compound; theory; remark; work of separation per unit area [J/m²]
P41212 MgAs4 (100) on Fm-3m Al (110); ML-r²SCAN+rVV10; this method failed a lab check; 1.1
P4/mmm TiAl(001) on P63/mmc Zr(10-10); ML-r²SCAN+rVV10; this method failed a lab check; 4.0
C2/m Al2O3 (100) on Pm-3m SrTiO3 (110), fit 4; ML-r²SCAN+rVV10; this method failed a lab check; 0.9
Fm-3m Fe3Al (110) on I4/mmm Bi2O2Se (103); ML-r²SCAN+rVV10; this method failed a lab check; 1.9
Fd-3m PrMg2 (100) on P4mm BaTiO3 (100); ML-r²SCAN+rVV10; this method failed a lab check; 2.4
P21/m HfS3(001) on I-42d CuGaSe2(110); ML-r²SCAN+rVV10; this method failed a lab check; 0.3
P63/mmc BaAgSb(11-20) on Im-3 IrP3(100); ML-r²SCAN+rVV10; this method failed a lab check; 1.5
I4/mmm NbGa3 (101) on Fd-3m Si (111), fit 3; ML-r²SCAN+rVV10; this method failed a lab check; 2.7
Fm-3m BaTe (100) on F-43m YNiSb (110); ML-r²SCAN+rVV10; this method failed a lab check; 0.9
P-3m1 Sc2C (01-11) on Pmn21 Ag3PS4 (100); ML-r²SCAN+rVV10; this method failed a lab check; 2.3
Fm-3m Co2FeAl (111) on P213 RuSi (100); ML-r²SCAN+rVV10; this method failed a lab check; 4.7
P-6m2 NbN(10-10) on Pm-3m UO3(100); ML-r²SCAN+rVV10; this method failed a lab check; 0.9
Pm-3m HfRu (100) on Fm-3m Fe (100); ML-r²SCAN+rVV10; this method failed a lab check; 4.9
P63/mmc RhTe(10-11) on I41/a SrWO4(001); ML-r²SCAN+rVV10; this method failed a lab check; 0.5
Pm-3m HfIr3 (110) on Pnnm RuSb2 (110); ML-r²SCAN+rVV10; this method failed a lab check; 3.3
C2/m CuAl (001) on R-3m Ba3V2O8 (0001); ML-r²SCAN+rVV10; this method failed a lab check; 1.0